Output of a DFT surrogate for real and hypothetical materials (not simulated directly)

We ran ML-DFT (r2SCAN) on SrAl5In4Ni3Pd (I4/mmm) and found that its D(EF) is 0.347 per eV per atom.

We ran ML-DFT (r2SCAN) on N5Ti4Y (#143) and found that its Fermi-surface rms average of vF is 3.88 ×10⁵ m/s.